Machine-learning estimates, not calculations

* monoclinic HfO2, W on Hf's site next to interstitial Na: ML-estimated HSE06 binding energy (positive if they attract) (W_Hf(0) + Na_i(+1) → W_Hf–Na_i(+1)) 0.15 eV